Estimates, from a fitted model

# ML-estimated microhardness [HV]; ML-estimated atomic volume Ω [Å^3]; ML-estimated bulk modulus [GPa]
Nb<sub>2.6</sub>Ge<sub>1.4</sub> 1002 16.73 180
Co5S4 [P21/c] 448 13.95 120
WP<sub>0.564</sub>N<sub>0.376</sub> 1494 12.81 300
As<sub>6</sub>Zr 430 20.8 68
CuMn<sub>2</sub>S<sub>4</sub> 291 17.54 80
CCeTi 629 18.31 80
Tl<sub>2</sub>SRu<sub>2</sub>O<sub>10</sub> 447 14.28 51
Si<sub>0.97</sub>Sn<sub>0.03</sub> 941 20.5 90